{"compound": "YAg4As2Pd2", "space_group": "Immm", "method": "ML-r2SCAN", "imaginary part of the interband dielectric function at 1 eV": 21}
{"compound": "Ta4MnRu3", "space_group": "Pmmm", "method": "ML-r2SCAN", "imaginary part of the interband dielectric function at 1 eV": 28}
{"compound": "Sr4MnTa3N8", "space_group": "R-3m", "method": "ML-r2SCAN", "imaginary part of the interband dielectric function at 1 eV": 5.4}
{"compound": "La4RhAl12", "space_group": "Im-3m", "method": "ML-r2SCAN", "imaginary part of the interband dielectric function at 1 eV": 38}
{"compound": "Mg3In4", "space_group": "P6/mmm", "method": "ML-r2SCAN", "imaginary part of the interband dielectric function at 1 eV": 59}
{"compound": "RbEu3Tl2Se6", "space_group": "R-3m", "method": "ML-r2SCAN+rVV10", "imaginary part of the interband dielectric function at 1 eV": 4.4}
{"compound": "Ta7Ti14Te3Mo14W2", "space_group": "P4/nbm", "method": "ML-r2SCAN+rVV10", "imaginary part of the interband dielectric function at 1 eV": 42}
{"compound": "SrAu4As2", "space_group": "I-4", "method": "ML-r2SCAN", "imaginary part of the interband dielectric function at 1 eV": 19}